Q: What does an ML model of a dielectric-dependent hybrid + SOC give for β-Al1.25Ga0.75O3/β-Al0.25In0.25Ga1.5O3 on β-Al0.75Ga1.25O3(010) (remark: this method failed a lab check)?
A: The conduction band offset E_c(β-Al0.25In0.25Ga1.5O3) − E_c(β-Al1.25Ga0.75O3) is -1.41 eV.